Crystal	Functional	Density [g/cm³]
a-Si26.1Sr7.2Al2.9O63.8	an ML model of a learned potential	2.74
amorphous silicon-antimony-tellurium-selenium (6 at.% Si, 37 at.% Sb, 44 at.% Te and 13 at.% Se)	an ML model of a learned potential	5.48
a-Si32.6Y3Al1.5O45.4N17.6	an ML model of a learned potential	2.75
a-Si10.8Ti9.2Ta8.2Al4.6O67.3	an ML model of a learned potential	4.00
a-Y17.1Al12.1Si5.4La4.3O61.1	an ML model of a learned potential	4.37
amorphous Al36Sc25Si23Ti16 oxynitride with 25% N	an ML model of a learned potential	3.28
a-Y19.92La11.55Sc7.57Si0.8O60.16	an ML model of a learned potential	5.03
a-La14.8Ta13.4Ti5.4O66.4	an ML model of a learned potential	6.09
a-Si30.6Mg4.2O65.3	an ML model of a learned potential	2.24
amorphous germanium-silicon-antimony-sulfur (25 at.% Ge, 25 at.% Si, 10 at.% Sb and 40 at.% S)	an ML model of a learned potential	2.97
a-Si23.5Al12.5Y3.1O41.4N19.5	an ML model of a learned potential	2.96
amorphous germanium-arsenic-selenium-sulfur (3 at.% Ge, 60 at.% As, 31 at.% Se and 6 at.% S)	an ML model of a learned potential	4.22